Surrogate-model predictions for possibly hypothetical materials:

compound  symmetry  case  method  result
calcium zinc bismuth oxide (CaZnBi₄O₁₂)  #2  at 300 K  ML-DFT (r2SCAN)  monoisotopic lattice thermal conductivity 3.09 W/(m·K)
lithium aluminum calcium phosphide (LiAl₃CaP₄)  #156  temperature: 300  ML-r²SCAN+rVV10  lattice contribution to the thermal conductivity at 300 K (directional average, single isotope per element, r2SCAN + BTE) 14.5 W/(m·K)
Ra2LuNbPbO8  P21  temperature: 300  ML-DFT (r2SCAN)  lattice contribution to the thermal conductivity at 300 K (directional average, single isotope per element, r2SCAN + BTE) 1.94 W/(m·K)
lithium indium bismuth selenide (Li₁₄InBiSe₄)  #118  -  ML-r²SCAN+rVV10  lattice contribution to the thermal conductivity at 300 K (directional average, single isotope per element, r2SCAN + BTE) 1.87 W/(m·K)
Ac₂O₆S  #15  at 300 K  ML-DFT (r2SCAN)  monoisotopic lattice thermal conductivity 2.88 W/(m·K)
CaBeSeS  #8  at 300 K  ML-r²SCAN+rVV10  monoisotopic lattice thermal conductivity 5.2 W/(m·K)
TlTi₄LiP₆O₂₄  #166  at 300 K  ML-DFT (r2SCAN)  monoisotopic lattice thermal conductivity 1.44 W/(m·K)
CdSr₃TeO₆  #167  at 300 K  ML-DFT (r2SCAN)  monoisotopic lattice thermal conductivity 2.28 W/(m·K)
Rb2NaIn2AsP2  P-1  -  ML-DFT (r2SCAN)  lattice contribution to the thermal conductivity at 300 K (directional average, single isotope per element, r2SCAN + BTE) 1.04 W/(m·K)
MgAg₂GeS₄  #31  at 300 K  ML-r²SCAN+rVV10  monoisotopic lattice thermal conductivity 0.89 W/(m·K)
ordered SrSe₀.₇₅Te₀.₂₅  #166  -  ML-r²SCAN+rVV10  lattice contribution to the thermal conductivity at 300 K (directional average, single isotope per element, r2SCAN + BTE) 7.3 W/(m·K)
beryllium magnesium telluride (BeMg₂Te₃)  #9  at 300 K  ML-r²SCAN+rVV10  monoisotopic lattice thermal conductivity 12.8 W/(m·K)
silver aluminum oxide (AgAlO₂)  #4  -  ML-DFT (r2SCAN)  lattice contribution to the thermal conductivity at 300 K (directional average, single isotope per element, r2SCAN + BTE) 3.3 W/(m·K)
barium platinum oxide (BaPt₂O₅)  #187  -  ML-DFT (r2SCAN)  lattice contribution to the thermal conductivity at 300 K (directional average, single isotope per element, r2SCAN + BTE) 16.5 W/(m·K)
strontium copper oxide (SrCu₁₀O₆)  #52  at 300 K  ML-r²SCAN+U  monoisotopic lattice thermal conductivity 0.91 W/(m·K)
strontium zinc gallium sulfide (SrZnGa₂S₅)  #148  temperature: 300  ML-r²SCAN+rVV10  lattice contribution to the thermal conductivity at 300 K (directional average, single isotope per element, r2SCAN + BTE) 1.40 W/(m·K)
SrSiN₂  #122  at 300 K  ML-DFT (r2SCAN)  monoisotopic lattice thermal conductivity 9.0 W/(m·K)
Bi₂Se₂S  #166  -  ML-r²SCAN+D4  lattice contribution to the thermal conductivity at 300 K (directional average, single isotope per element, r2SCAN + BTE) 2.37 W/(m·K)
lutetium magnesium nickel oxide (Lu₄Mg₃Ni₃O₁₂)  #12  at 300 K  ML-DFT (r2SCAN)  monoisotopic lattice thermal conductivity 7.5 W/(m·K)
ZnCa₂AsN  #11  -  ML-r²SCAN+rVV10  lattice contribution to the thermal conductivity at 300 K (directional average, single isotope per element, r2SCAN + BTE) 4.6 W/(m·K)
Zn₅As₂S₁₀  #157  -  ML-r²SCAN+rVV10  lattice contribution to the thermal conductivity at 300 K (directional average, single isotope per element, r2SCAN + BTE) 2.32 W/(m·K)
Ag₄ZrThNa₄S₈  #29  at 300 K  ML-DFT (r2SCAN)  monoisotopic lattice thermal conductivity 0.49 W/(m·K)
ZrCuRbSe₂S  #63  at 300 K  ML-DFT (r2SCAN)  monoisotopic lattice thermal conductivity 1.98 W/(m·K)
TiIn23Al8P32  P-42m  -  ML-DFT (r2SCAN)  lattice contribution to the thermal conductivity at 300 K (directional average, single isotope per element, r2SCAN + BTE) 19.6 W/(m·K)